According to ML-r²SCAN+rVV10 with HSE06 band edges, monolayer WSSe (Se side down) on AuIn2(111) (remark: this method failed a lab check) has an electron barrier of 0.87 eV.